Properties predicted by machine learning for real and hypothetical materials

compound	space group	case	functional	remark	result
trigonal NiZr$_{9}$NO$_{3}$	P$\bar{3}$1m	-	ML-r2SCAN	-	formation energy -1.57 eV per atom
orthorhombic TaCu$_{2}$FrS$_{4}$	Ama2	-	ML-r2SCAN	-	r2SCAN-BTE orientationally averaged lattice thermal conductivity at 300 K in the isotopically pure limit 0.82 W m-1 K-1
non-crystalline Si$_{0.79}$Y$_{0.13}$Ca$_{0.08}$O$_{0.796}$N$_{0.706}$	-	-	ML-r2SCAN+rVV10	a learned potential made the glass	E-modulus 135 GPa
interface of InP with ZnSe$_{0.6875}$Te$_{0.3125}$ grown on InP(001)	-	-	ML-HSE06 with spin–orbit coupling	this method failed a lab check	valence-band offset (InP minus ZnSe$_{0.6875}$Te$_{0.3125}$) -0.05 eV
interface between Rh(001) and SiC(11$\bar{2}$0) (4H structure)	-	-	ML-r2SCAN+rVV10	this method failed a lab check	W$_{sep}$ 3.99 J/m²
amorphous La56Mg33Si11 oxide	-	-	ML-r2SCAN	a learned potential made the glass	static relative permittivity ε$_{r}$ 19.8
interface between Pt$_{3}$Sn(111) and CaMoO$_{4}$(001) (scheelite type)	-	-	ML-r2SCAN+rVV10 with HSE06 band edges	-	electron injection barrier 0.94 eV
Fe4Te5As5Au6	Cm	-	ML-r2SCAN+rVV10	-	estimated electronic band gap 0.00 eV
NaRe2N5	P321	-	ML-HSEsol	-	estimated electronic band gap 1.47 eV
P-3m1 Cs2PtC2(10-10) on Ia-3 Gd2O3(110)	-	-	ML-r2SCAN+rVV10 with HSE06 band edges	4f levels left out	valence-band offset (Cs$_{2}$PtC$_{2}$ minus Gd$_{2}$O$_{3}$) 2.60 eV
monoclinic C$_{16}$H$_{16}$BrAsO$_{3}$	P2$_{1}$	-	ML-r2SCAN+rVV10	-	effective hole mass 9.8 mₑ
interface between CuZn(110) and MgO(001) (rock salt type)	-	-	ML-r2SCAN+rVV10 with HSE06 band edges	-	electron injection barrier 3.98 eV
hexagonal AuRh$_{2}$Mg$_{3}$Y$_{3}$	P$\bar{6}$2m	-	ML-r2SCAN	-	shear modulus 28.6 GPa
interface between Bi(0001) and Y$_{2}$Si$_{2}$O$_{7}$(111) (thortveitite type)	-	-	ML-r2SCAN+rVV10 with HSE06 band edges	-	electron injection barrier 3.00 eV
rhombohedral Ag$_{6}$Nb$_{2}$Te$_{3}$SeO$_{4}$	R3m	-	ML-r2SCAN+rVV10	-	effective hole mass 0.54 mₑ
hexagonal ZnCo$_{4}$La	P$\bar{6}$m2	-	ML-r2SCAN	-	shear modulus 38.8 GPa
Y3Au3Sb4	I-43d	-	ML-r2SCAN, quasi-harmonic to first order	-	average linear CTE at 300 K (r2SCAN) 13.7 ×10⁻⁶ K⁻¹
AlWO$_{4}$(20$\bar{1}$) (C2/m)/BaPdS$_{2}$(110) (Cmcm) junction	-	-	ML-r2SCAN+rVV10 with HSE06 band edges	-	valence-band offset (AlWO$_{4}$ minus BaPdS$_{2}$) -1.61 eV
HfC on In2AsP(110)	-	-	ML-r2SCAN	-	specific interface energy γ$_{i}$ 0.70 J/m²
orthorhombic Ti$_{2}$GaO$_{2}$Cl$_{7}$	Pmmn	-	ML-r2SCAN+U+rVV10	without LO-TO splitting	top zone-centre optical mode 919 cm-1
rhombohedral GaInNiO$_{4}$	R3m	vacant Ga site	ML-HSE06	further charges may be stable	(0/1+) defect level above the top of the valence band 0.70 eV
interface between TiAl(101) and MgSiN$_{2}$(100) (β-NaFeO2 type)	-	-	ML-r2SCAN+rVV10 with HSE06 band edges	-	electron injection barrier 2.63 eV
H-terminated diamond(100) covered by LaGa$_{2}$	-	-	ML-r2SCAN	-	specific interface energy γ$_{i}$ 1.24 J/m²
orthorhombic Zn$_{2}$Mg$_{4}$Ca	Cmmm	-	ML-PBEsol	-	intrinsic resistivity at 300 K 9.7 uOhm cm
interface between Pt(111) and B-terminated W$_{2}$B(001) (CuAl2 type)	-	-	ML-r2SCAN+rVV10	this method failed a lab check	W$_{sep}$ 4.48 J/m²
ZnO(11$\bar{2}$0) (P6$_{3}$mc) covered by BaZrO$_{3}$(100) (Pm$\bar{3}$m)	-	-	ML-r2SCAN+rVV10	this method failed a lab check	W$_{sep}$ 2.16 J/m²
amorphous Si34Ti30Ta24Y12 oxide	-	-	an ML model of a learned potential	-	specific mass 4.40 g cm⁻³
cubic PdNa$_{2}$F$_{6}$	Fm$\bar{3}$m	-	ML-HSE06	-	estimated electronic band gap 4.45 eV
hexagonal Ra$_{3}$AlO$_{3}$As	P6$_{3}$/mmc	(10$\bar{1}$2) slab	ML-r2SCAN	-	specific surface energy 0.64 J/m²
tetragonal PdIr$_{4}$La$_{6}$	I$\bar{4}$2m	-	ML-r2SCAN	-	plasma energy 2.16 eV
interface of In$_{0.25}$Ga$_{0.75}$As$_{0.5625}$P$_{0.4375}$ with MgS grown on GaAs(001)	-	-	ML-HSE06 with spin–orbit coupling	this method failed a lab check	valence-band offset (In$_{0.25}$Ga$_{0.75}$As$_{0.5625}$P$_{0.4375}$ minus MgS) 2.37 eV
CsCN3O6	C2/m	-	ML-r2SCAN+D4	without LO-TO splitting	top zone-centre optical mode 1783 cm-1